Estimates for ideal, clean interfaces

- cubic VH₂(110) on a hexagonal BaAgSb(10-10) substrate: ML-predicted r2SCAN+rVV10 (remark: this method failed a lab check: work of separation) work of separation 0.93 J/m²
- P-6m2 LiPd(0001) on Pnma Cr3C2(001): ML-predicted r2SCAN+rVV10 work of separation 3.33 J/m²
- hexagonal LaBr₃(11-20) on a trigonal SrMg₂Sb₂(10-11) substrate: ML-predicted r2SCAN+rVV10 work of separation 0.37 J/m²
- tetragonal zirconia-type ZrO₂(001) with an AgMg(110) overlayer: ML-predicted r2SCAN+rVV10 (remark: this method failed a lab check: a work of adhesion's change between two substrates) work of separation 1.05 J/m²
- fluorite-type HgF₂(110) on a rhombohedral NaScO₂(10-14) substrate: ML-predicted r2SCAN+rVV10 work of separation 1.2 J/m²
- monoclinic Ga₂O₃(100) on a cubic TlBr(110) substrate: ML-predicted r2SCAN+rVV10 work of separation 0.56 J/m²
- I4/mmm In(101) on P212121 BaSiO3(001): ML-predicted r2SCAN+rVV10 (remark: this method failed a lab check: work of separation) work of separation 0.56 J/m²
- tetragonal Ta₃B₂(111) on a hexagonal LaSeF(10-12) substrate: ML-predicted r2SCAN+rVV10 (remark: this method failed a lab check: work of separation) work of separation 1.91 J/m²
- orthorhombic SrNbO₃(100) on a cubic CdTe(110) substrate: ML-predicted r2SCAN+rVV10 (remark: this method failed a lab check: work of separation) work of separation 1.07 J/m²
- D03 LaMg₃(111) on a tetragonal CuAlSe₂(101) substrate: ML-predicted r2SCAN+rVV10 (remark: this method failed a lab check: work of separation) work of separation 1.45 J/m²
- CrB-type TaB(010) on a cubic GaAs(110) substrate: ML-predicted r2SCAN+rVV10 (remark: this method failed a lab check: work of separation) work of separation 3.1 J/m²
- AuCu3-type TmIn₃(111) on a hcp Os(0001) substrate: ML-predicted r2SCAN+rVV10 work of separation 3.37 J/m²
- cubic InAs(100) on an orthorhombic Ba₃P₄(100) substrate: ML-predicted r2SCAN+rVV10 work of separation 1.5 J/m²
- hexagonal MnSb(10-10) on an orthorhombic CoGe₂(110) substrate: ML-predicted r2SCAN+rVV10 work of separation 2.13 J/m²
- P63/mmc Zn(0001) on Pnma LaCrO3(100): ML-predicted r2SCAN+rVV10 (remark: this method failed a lab check: work of separation) work of separation 1.05 J/m²
- CaMoO₄(112) with a CuAu(101) overlayer: ML-predicted r2SCAN+rVV10 (remark: this method failed a lab check: a work of adhesion's change between two substrates) work of separation 0.55 J/m²
- tetragonal CoPt(101) on a rhombohedral Ti₂O₃(0001) substrate: ML-predicted r2SCAN+rVV10 work of separation 2.68 J/m²
- post-perovskite CaPtO₃(011) on an orthorhombic Ba₃P₄(110) substrate: ML-predicted r2SCAN+rVV10 work of separation 2.22 J/m²
- cubic CdS(110) on a trigonal Mg₃Nb₆O₁₁(01-12) substrate: ML-predicted r2SCAN+rVV10 work of separation 1.34 J/m²
- cubic Mo₃Ga(110) on a hexagonal Sc₅Ge₃(10-10) substrate: ML-predicted r2SCAN+rVV10 work of separation 3.95 J/m²
- monoclinic Pd₇Se₂(001) on a cubic Laves phase NdPt₂(100) substrate: ML-predicted r2SCAN+rVV10 work of separation 3.34 J/m²
- cubic Rb₂S(111) on a cubic CaTe(100) substrate: ML-predicted r2SCAN+rVV10 work of separation 0.22 J/m²
- rock-salt KH(100) on a perovskite NdRhO₃(001) substrate: ML-predicted r2SCAN+rVV10 work of separation 1.12 J/m²
- hexagonal NiAs(10-10) on an α-BiTaO₄(010) substrate: ML-predicted r2SCAN+rVV10 (remark: this method failed a lab check: work of separation) work of separation 0.38 J/m²